Machine-learning estimates, not calculations

Ti(0001)/KBr(110) / ML-r2SCAN+rVV10 (remark: this method failed a lab check: a work of adhesion's change between two substrates) / interface separation energy: 0.68 J/m²